# Machine-learning estimates for materials that may not exist (not first-principles results)

ML-DFT (r2SCAN) run on BaLaCa2Sn2 intermetallic [#13] finished: E_form = -0.74 eV per atom
ML-DFT (r2SCAN) run on barium tin oxide (BaSn2O5) [#15] finished: modulus of rigidity (G) = 58 GPa
ML-DFT (r2SCAN) run on Sc3Pd [Pnma], (010) surface finished: surface formation energy = 1.38 J/m^2
ML-hybrid DFT (HSE06) run on Ba3B2P4 [#15], boron-on-phosphorus antisite defect (BP) (remark: further charges may be stable) finished: (0/-) CTL above the VBM = 1.07 eV
ML-DFT (r2SCAN) run on Ce2Ir2Al intermetallic [#64] finished: estimated band gap Eg = 0.00 eV
ML-r²SCAN+rVV10 with HSE06 band edges run on Te (10-10) [P3121]/ScNiSb (110) [F-43m] finished: VBO (Te relative to ScNiSb) = -0.18 eV
ML-hybrid DFT (HSE06) run on barium gallium niobium oxide (Ba2GaNbO6) [#225], hydrogen at an interstitial site (H_i) (remark: further charges may be stable) finished: (0/-) CTL above the VBM = 4.32 eV
ML-r²SCAN with HSE06 band edges run on β-beryllium oxide, silver at an interstitial site (Ag_i), defect formation energy minimized over growth conditions (remark: further charges may be stable) finished: ΔHf (EF = E_VBM + Eg/2) = 7.79 eV
ML-hybrid DFT (HSE06) run on SPt2Si2 [#87] finished: estimated band gap Eg = 0.00 eV
ML-DFT (r2SCAN) run on Ca3Ag4Si3 [Cm] finished: E_form = -0.36 eV per atom
ML-DFT (r2SCAN) run on aluminum palladium antimonide (Al2PdSb2) [#194] finished: modulus of rigidity (G) = 22.1 GPa
ML-r²SCAN with HSE06 band edges run on AlTaWO7 [P21], Cu on Al's site, in the growth that favours it most (remark: further charges may be stable) finished: ΔHf (EF = E_VBM + Eg/2) = 0.74 eV
ML-DFT (r2SCAN) run on K3GePS4 [#146] finished: ε∞ = 3.76
ML-HSE06+D3 run on Sc7GaSe6S7 [#8] finished: estimated band gap Eg = 1.60 eV
ML-r²SCAN with HSE06 band edges run on Hf3TiO8 [P1], Hf vacancy (remark: further charges may be stable) finished: (+/0) CTL above the VBM = 1.26 eV
ML-r²SCAN+rVV10 with HSE06 band edges run on Zn2SnO4 (001) [Imma] [spinel (100)]/Ba3In2O6 (001) [I4/mmm] finished: VBO (Zn2SnO4 relative to Ba3In2O6) = -0.46 eV